Task: estimate the ML-r2SCAN result for Ta₂Ti₃Ge₂ (R3̄m).
Answer: max. plasma freq. 2.98 eV

Q: What does ML-r2SCAN+rVV10 give for C19H24Cl2N2O9 (P1)?
A: The estimated derivative of the smallest direct gap with respect to ln V is 0.48 eV.

Task: estimate the ML-r2SCAN result for Pd₃Zn₅NbSr (Cmc2₁).
Answer: Re(ε) at 633 nm -7.0

Q: What does ML-r2SCAN+U give for Ba3Mo2SnO9 (P-3m1)?
A: The vibrational free energy at 100 K is 52.3 meV atom⁻¹.

Q: What does ML-r2SCAN give for Sr₃In₂Se₆O₁₈ (R3̄c)?
A: The m* of holes parallel to the (001) plane is 22.4 m_e.

Q: What does ML-r2SCAN give for SeTaFe2Ir2Al2 (P1)?
A: The total magnetic moment per atom is 0.001 μB per atom.

Q: What does ML-r2SCAN give for Ba2GaAl4Si3 (P-4m2)?
A: The imaginary part of the interband dielectric function at 5 eV is 5.93.

Task: estimate the ML-r2SCAN result for Mg₄Ba₃ (I4/mmm).
Answer: energy of the lowest-lying plasmon 8.0 eV